Properties predicted by machine learning.

Calculations on LiZnGe [P-6m2] with ML-r2SCAN meta-GGA yield a predicted band gap of 0.00 eV.
With ML-r2SCAN meta-GGA, we obtain for RuOs in contact with Al2O3 (remark: a learned potential made the glass; this method failed a lab check) an effective work function of 4.56 eV.
With ML-r²SCAN+rVV10, we obtain for Sn2Ge4Se2S5 [Imm2] (remark: without LO-TO splitting) a top optical phonon of 299 cm-1.
Calculations on a C18H28F4N4O10S2Cu(010) slab [#2] (from the bulk band edges) with ML-HSE06 hybrid DFT yield an ionization energy of 6.73 eV.